Estimated by a model fitted to DFT

surrogate HSE gives a defect pair of an interstitial H atom and C replacing Hf in monoclinic HfO₂ an E_bind (> 0 is attractive) for C_{Hf} (q = 0) + Hᵢ (q = +1) ⇌ (C_{Hf}–Hᵢ) (q = +1) of 1.38 eV.
surrogate HSE gives a defect pair of an interstitial F atom and an interstitial Co atom in 4H-SiC (P6₃mc) an E_bind (> 0 is attractive) for Fermi energy at the conduction band edge of 0.46 eV.
ML-predicted HSE gives a defect pair of an interstitial N atom and Ca replacing Ga in β-Ga₂O₃ (C2/m) an E_bind (> 0 is attractive) for Ca_{Ga} (q = -1) + Nᵢ (q = -1) ⇌ (Ca_{Ga}–Nᵢ) (q = -2) of -0.1 eV.
ML-estimated HSE gives a defect pair of an interstitial Na atom and P on a lattice site in diamond cubic Si (Fd-3m) an E_bind (> 0 is attractive) for P_{Si} (q = +1) + Naᵢ (q = +1) ⇌ (P_{Si}–Naᵢ) (q = +2) of -0.54 eV.